ML-DFT-r2SCAN gives Ir₄MgSc₅ (P4/mmm) a heat of formation of -0.9 eV per atom.

ML-optB86b-vdW predicts that LiIO₂F₂ (Cmcm) has a heat of formation of -1.6 eV per atom.